Machine-learning estimates, not calculations

With surrogate HSE06, we obtain for Nb on the Zr sublattice next to a single W atom replacing Zr in monoclinic ZrO2 (P21/c) (remark: shallow levels aren't counted) a transition level above valence band (+1/0) of 3.78 eV. With estimated HSE06, we obtain for the N_O-Co_i complex in β-Ga2O3 (remark: shallow levels aren't counted) a location of ε(+1/0) above the valence band edge of 3.18 eV. Calculations on a Li atom at an interstitial site beside substitutional B on the C sublattice in 4H-SiC (P63mc) with estimated HSE06 (remark: shallow levels aren't counted) yield a ε(+1/0) referenced to the valence band edge of 0.2 eV. With ML-estimated HSE06, we obtain for a complex of lutetium substituting for hafnium and a Mg_Hf substitution in monoclinic HfO2 (remark: shallow levels aren't counted) a +1/0 level relative to the VBM of 0.51 eV. Calculations on the first-neighbour pair formed by one Al atom in place of a host Ti atom and the C-on-Ti substitution in tetragonal SrTiO3 with estimated HSE06 (remark: shallow levels aren't counted) yield a transition level above valence band (+2/+1) of 0.42 eV. Calculations on Be substituting for Al next to interstitial Cu in α-Al2O3 with estimated HSE06 (remark: shallow levels aren't counted) yield a location of ε(+2/+1) above the valence band edge of 1.18 eV. Calculations on W on Cu's site next to interstitial H in Cu2O (Pn-3m) with ML-estimated HSE06 (remark: shallow levels aren't counted) yield a transition level for +1/0 relative to the VBM of 0.65 eV. With ML-HSE06, we obtain for the Zr vacancy and Cd at a site normally held by Zr on neighbouring sites in HfZrO4 (Pc) (an ordered alloy) (remark: shallow levels aren't counted) a thermodynamic -3/-4 level above the valence band of 2.13 eV.